A fitted model's guesses for real and hypothetical materials (not first-principles results)

## trigonal Ge2As2Te5(0001) on top of monoclinic ScAl3N4(010) [wurtzite (11-20)]
ML-r2SCAN+rVV10 with HSE06 band edges results
valence band offset ΔEv (positive if lower in ScAl3N4): 1.36 eV

## Ga4P2O9 (space group C2/c)
ML-r²SCAN results
electronic dielectric permittivity εel (r2SCAN meta-GGA): 3.31

## Ac2SiCl2 (space group R-3m)
ML-r2SCAN+rVV10 results
mh: 2.12 m₀

## rhombohedral Sb2Te2Se(0001) on top of hexagonal CaIn2P2(0001)
ML-r2SCAN+rVV10 with HSE06 band edges results
valence band offset ΔEv (positive if lower in CaIn2P2): -0.24 eV

## BaSr2MnSe4 (space group Cmcm)
ML-HSE06 results
high-frequency dielectric constant ε∞: 4.94

## Ir(111) coating on B-terminated rhenium diboride-type ReB2(0001)
ML-r2SCAN+rVV10 results
remark: this method failed a lab check
work of separation: 3.54 J m-2

## NaMn2Ge2 (space group I4/mmm)
ML-r²SCAN results
heat of formation: -0.20 eV/atom

## C2H7N3S3 (space group Pna2_1)
ML-r2SCAN+rVV10 results
mh: 5.4 m₀

## hexagonal Ti(10-10) on top of tetragonal MgF2(100), lattice match 2
ML-r2SCAN+rVV10 results
remark: this method failed a lab check
work of separation: 1.16 J m-2

## K3LaSc2S6 (space group C2/m)
ML-r2SCAN+rVV10 results
me*: 0.79 m₀

## Ba3AmTa2O9 (space group P-3m1)
ML-r²SCAN results
bulk elastic modulus: 143 GPa

## TiAl3/6H-SiC(0001)
ML-r²SCAN results
energy per unit interface area: 1.64 J m-2

## Co2Ge3Se3(01-18) (space group R-3), from the bulk band edges
ML-HSE06 results
ionization potential (IP): 4.90 eV

## Ti3Ba gate electrode on a-ZrO2
ML-r²SCAN results
remark: a learned potential made the glass
rigid work of separation: 2.91 J m-2

## ordered Ge0.625Si0.375O2 (space group C2)
ML-GW (G0W0 from r2SCAN) results
predicted band gap Eg: 7.69 eV

## Li2ZnZrSb8O16 (space group C222)
ML-r2SCAN+rVV10 results
mh: 2.71 m₀

## BaGe2TeS6 (space group Imm2)
ML-r2SCAN+rVV10 results
bulk elastic modulus: 27.9 GPa

## manganese (space group Im-3m), Ag at infinite dilution
ML-r²SCAN results
solution enthalpy referenced to the pure solute element: 0.66 eV

## RbKSe5 (space group Cm)
ML-r2SCAN and r2SCAN+rVV10 results
εs: 10.1

## tungsten (space group Pm-3n), Ga at infinite dilution
ML-r²SCAN results
solution enthalpy referenced to the pure solute element: 0.50 eV

## Ge/GaAs0.25P0.5Sb0.25 on Si(001)
ML-HSE06 with spin–orbit coupling results
remark: this method failed a lab check
valence band offset ΔEv (positive if lower in GaAs0.25P0.5Sb0.25): 0.42 eV

## Ga2GeO5 (space group Pnma), N on O's site
ML-HSE06 results
remark: further charges may be stable
(−1/0) charge transition level above the VBM: 2.21 eV

## Sr2LaAsI4 (space group P2_12_12)
ML-r2SCAN+rVV10 results
mh: 1.30 m₀

## interface of InGaAs (50% In) with In0.4375Al0.5Ga0.0625As, pseudomorphic on In0.3125Ga0.6875As(001)
ML-HSE06 with spin–orbit coupling results
remark: this method failed a lab check
valence band offset ΔEv (positive if lower in In0.4375Al0.5Ga0.0625As): 0.30 eV

## NbFe2Ni9 (space group P4/mmm)
ML-r²SCAN results
plasma energy ħω_p: 2.56 eV

## Ga2AlAs3 (space group Imm2)
ML-r²SCAN results
high-frequency dielectric constant ε∞: 10.1

## CsCl4 (space group P-1)
ML-HSE06 results
predicted band gap Eg: 3.57 eV

## InGeSe (space group R-3m), Se-site O, defect formation energy minimized over growth conditions
ML-r2SCAN+rVV10 with HSE06 band edges results
remark: further charges may be stable
formation energy with the Fermi level at midgap: 0.85 eV

## Ag2CdGeTe4 (space group I-4), Ag vacancy
ML-r2SCAN with HSE06 band edges results
remark: further charges may be stable
(−1/0) charge transition level above the VBM: 0.04 eV

## In0.9375Ga0.0625As0.3125P0.6875/InP on In0.25Al0.75As(001)
ML-HSE06 with spin–orbit coupling results
remark: this method failed a lab check
conduction band offset ΔEc (positive if lower in In0.9375Ga0.0625As0.3125P0.6875): 0.15 eV

## Sc2GeO5 (space group C2/c), Ge-site Pt
an ML model of the study of a defect (r2SCAN, against HSE06's band edges) results
remark: further charges may be stable
mid-gap defect formation energy in the most favourable chemical-potential limit: 1.56 eV

## ZnMn3(P2O7)2 (space group P2_1/c)
ML-r2SCAN+U results
G-modulus: 45.8 GPa